crystal & space group & functional & remark & highest Γ-point phonon frequency [1/cm] \\
\hline
AuCo2O4 & Fd-3m & ML-DFT (r2SCAN) & without LO-TO splitting & 657 \\
V5Cr4Zn & P4/mmm & ML-DFT (r2SCAN) & without LO-TO splitting & 327 \\
NaCuPSeO3 & C222 & ML-r2SCAN+rVV10 & without LO-TO splitting & 1115 \\
tetragonal KZn2AlSe4 & #121 & ML-DFT (r2SCAN) & without LO-TO splitting & 375 \\